# Properties predicted by machine learning for real and hypothetical materials (not first-principles results)

Q: What does ML-r2SCAN+rVV10 give for a hexagonal WC (10-10)/cubic BaSe (100) stack (remark: this method failed a lab check)?
A: The work of separation is 0.81 J/m^2.

Task: estimate the ML-r2SCAN result for F solute in Cu at 850 K.
Answer: free energy of grain boundary segregation -0.90 eV

Task: estimate the ML model of the study of a defect (r2SCAN+rVV10, against HSE06's band edges) result for a Mg substitutional on In (Mg_{In}) in indium antimonide (P6_3mc) (remark: further charges may be stable).
Answer: ΔEf of the defect at midgap under optimal growth conditions for its formation 0.34 eV

Task: estimate the ML-r2SCAN+rVV10 result for the (101) surface of MgSnAs2 (I-42d).
Answer: specific surface energy 0.86 J/m^2

Q: What does ML-B3LYP give for K3ReTeO8 (R3m) (remark: without LO-TO splitting)?
A: The highest Γ-point phonon frequency is 929 cm^-1.

Q: What does ML-r2SCAN+rVV10 with HSE06 band edges give for Na(110) on Al2SiO5(001) (andalusite structure)?
A: The n-type SBH is 2.10 eV.

Task: estimate the ML-r2SCAN result for a-SiO2/a-HfO2 (oxide layer: 75% V + 25% Lu) (remark: a learned potential made the glass; this method failed a lab check; the HfO2 is largely crystalline).
Answer: ΔVT -0.147 V

Q: What does ML-r2SCAN give for Ba24Zr5MoO36 (210) (P-3)?
A: The E_vac − E_VBM is 1.68 eV.

Task: estimate the ML-r2SCAN+rVV10 with HSE06 band edges result for I4/mcm W2B(101) on Cmc21 Si2N2O(100) (remark: this method failed a lab check).
Answer: n-type SBH 3.91 eV

Q: What does ML-HSE06 + spin-orbit coupling give for the InAs/AlGaP (Al fraction 0.6875) heterojunction on a (110) GaAs substrate (remark: this method failed a lab check)?
A: The valence-band edge of InAs above that of Al0.6875Ga0.3125P is 1.12 eV.

Task: estimate the ML-r2SCAN result for zirconyl carbonate (10-1) (P2_1/m) (from the bulk band edges).
Answer: E_vac − E_VBM 7.38 eV

Q: What does ML-r2SCAN+rVV10 give for Mg(0001) on In2O3(11−20) (corundum structure) (remark: this method failed a lab check)?
A: The work of separation is 2.46 J/m^2.

Task: estimate the ML-r2SCAN+U and HSE06 result for NaVS2 (R-3m).
Answer: static relative permittivity 13.9

Q: What does ML-r2SCAN give for ordered Hf2Ta0.25Nb1.75N3 (P4mm) (remark: without LO-TO splitting)?
A: The highest Γ-point phonon frequency is 608 cm^-1.

Q: What does ML-r2SCAN give for the interface between TiRe and CdTe (001)?
A: The specific interface energy γi is 0.57 J/m^2.

Task: estimate the ML-r2SCAN result for the interface between CuZn and ZnO (0001).
Answer: specific interface energy γi 1.06 J/m^2